Cr2FLiS3 [P21/m] was studied in ML-r2SCAN meta-GGA, where its hole mass equals 1.70 m_e. C14H13AgBF4N5 [P-1] was studied in ML-r2SCAN+rVV10, where its hole mass equals 6.0 m_e. C10H14Cl2F5Fr3Ti [C2/c] was studied in ML-r2SCAN+rVV10, where its hole mass equals 10.7 m_e. Al6O12Ra4S [I-43m] was studied in ML-r2SCAN meta-GGA, where its hole mass equals 12.6 m_e. Within ML-r2SCAN meta-GGA, B4CuLi6O10 [P1] is found to have a hole mass of 19.0 m_e. Within ML-r2SCAN meta-GGA, CeN4Sc2Zn [Cmcm] is found to have a hole mass of 0.95 m_e. Within ML-r2SCAN+rVV10, CrF2O4Sn [C2/m] is found to have a hole mass of 4.6 m_e. Cl2CsF8Tl [I-4] was studied in ML-r2SCAN meta-GGA, where its hole mass equals 15.4 m_e. Within ML-r2SCAN+rVV10, C12H18N2O4 [P21] is found to have a hole mass of 7.7 m_e. ordered LaI1.5Cl1.5 [P-6] was studied in ML-r2SCAN+rVV10, where its hole mass equals 1.70 m_e. CsF6LiTh [P-3] was studied in ML-r2SCAN meta-GGA, where its hole mass equals 13.9 m_e. O5SiTe [P212121] was studied in ML-HSE06 with spin-orbit coupling where it matters, averaged at 300 K, over all directions, where its mean hole mass in HSE06 equals 5.8 mₑ. Within ML-r2SCAN+rVV10, C12H11Se3B2 [P-1] is found to have a hole mass of 3.6 m_e. CsF12Ga3Tl2 [R-3m] was studied in ML-r2SCAN meta-GGA, where its hole mass equals 12.5 m_e. Within ML-r2SCAN meta-GGA, F5GdSr [C2/c] is found to have a hole mass of 8.9 m_e. Ac2LiO6Sc [C2/m] was studied in ML-r2SCAN meta-GGA, where its hole mass equals 2.11 m_e. Within ML-r2SCAN+rVV10, GeO4Sb2Sn4Te4 [Cm] is found to have a hole mass of 0.275 m_e. ordered In0.5Al0.5CrO3 [R3] was studied in ML-r2SCAN+U, where its hole mass equals 5.2 m_e. Rb4AgF5 [I4/m] was studied in ML-r2SCAN meta-GGA, where its hole mass equals 6.9 m_e. Within ML-r2SCAN+U, AlIrMn2O6 [P1] is found to have a hole mass of 2.85 m_e. Ba3Hf3O39S9W [R3c] was studied in ML-r2SCAN meta-GGA, where its hole mass equals 33 m_e. KO2Sc [Pna21] was studied in ML-r2SCAN meta-GGA, where its hole mass equals 5.2 m_e. Ag2CaHfO4 [Cmc21] was studied in ML-r2SCAN meta-GGA, where its hole mass equals 2.09 m_e. Within ML-r2SCAN meta-GGA, SrHfSiO5 [C2/c] is found to have a hole mass of 2.43 m_e.